a-Al2O3 with a crystalline Sr3ZrN4 overlayer by ML-r²SCAN (remark: a learned potential made the glass; this method failed a lab check) -> effective gate work function φm,eff 3.50 eV
a-HfO2 with a crystalline WZrC2 overlayer by ML-r²SCAN (remark: a learned potential made the glass; this method failed a lab check) -> effective gate work function φm,eff 4.00 eV
a-HfSiO4 with a crystalline Si3VN4 overlayer by ML-r²SCAN (remark: a learned potential made the glass; this method failed a lab check) -> effective gate work function φm,eff 4.18 eV
a-Al2O3 with a crystalline PtC overlayer by ML-r²SCAN (remark: a learned potential made the glass; this method failed a lab check) -> effective gate work function φm,eff 4.82 eV
a-ZrO2 with a largely disordered Pt3Be overlayer by ML-r²SCAN (remark: a learned potential made the glass; this method failed a lab check) -> effective gate work function φm,eff 4.92 eV
a-HfSiO4 with a crystalline TiWN2 overlayer, with 4.5 interfacial O atoms per nm² by ML-r²SCAN (remark: a learned potential made the glass; this method failed a lab check) -> effective gate work function φm,eff 5.24 eV
a-HfO2 with a CoGa overlayer by ML-r²SCAN (remark: a learned potential made the glass; this method failed a lab check) -> effective gate work function φm,eff 3.96 eV
a-Al2O3 with a crystalline CdTa overlayer, with 7 interfacial O atoms per nm² by ML-r²SCAN (remark: a learned potential made the glass; this method failed a lab check) -> effective gate work function φm,eff 4.30 eV